Values estimated by a neural network (not simulated directly)

ML-DFT (r2SCAN) gives Y12Ta2RuTcO28 in P2 a shear modulus G of 70 GPa.

ML-RPBE predicts that the (11-20) face of Zr2Ti2Al2Co3Ge3 in P-3m1 has a RPBE-calculated oxygen adsorption energy ΔE_O* of -2.14 eV.

ML-DFT (r2SCAN) predicts that the (111) face of BaSr19 in P4/mmm has a surface energy per unit area of 0.37 J/m².

ML-r2SCAN+U predicts that DyAlF5 in C2/c has a ΔHf of -3.92 eV per atom.

ML-r2SCAN+rVV10 gives amorphous La71W17Co12 oxide (remark: a learned potential made the glass) a Young modulus of 73 GPa.

ML-DFT (r2SCAN) gives Sr2Zn4SnNb3 in P-4m2 a Drude plasma energy ħΩ_p of 2.75 eV.

ML-r2SCAN+rVV10 predicts that KPrGa2Te7 in P4/nbm has a ΔHf of -0.80 eV per atom.

ML-r2SCAN+rVV10 predicts that non-crystalline silicon aluminum lanthanum titanium oxide (Si0.48Al0.29La0.12Ti0.11O1.795) (remark: a learned potential made the glass) has a ρ of 3.19 g/cm³.

ML-r2SCAN with hybrid band edges predicts that a Ge7Sn channel with an Al0.6Mg0.4O1.3 dielectric (remark: a learned potential made the glass; this method failed a lab check) has an electron tunneling barrier of 3.08 eV.

ML-r2SCAN with HSE06's shift predicts that non-crystalline Se-Ga-As-Ge (18 at.% Ga, 12 at.% As and 6 at.% Ge, balance Se) (remark: a learned potential made the glass; this method failed a lab check) has an estimated Tauc band gap of 1.56 eV.

ML-r2SCAN+rVV10 predicts that cubic Co2MnSi (110) on a β-TeO3 (01-12) substrate (remark: this method failed a lab check) has a separation work of 3.70 J/m².

ML-QSGW gives K2Ag2NpSe4 in C2/m an estimated electronic band gap of 2.12 eV.

ML-r2SCAN+rVV10 gives ScHfAsS6 in P21/c a ΔHf of -1.21 eV per atom.

ML-DFT (r2SCAN) predicts that a dilute Se solute in Po in Fm-3m has a solution enthalpy referenced to the pure solute element of -0.12 eV.

ML-r2SCAN+D4 gives P2Te in P-3m1 a ΔHf of 0.19 eV per atom.

ML-DFT (r2SCAN) predicts that Nb2GaSi in P63/mmc has an electron-phonon resistivity at 300 K of 28.8 uOhm cm.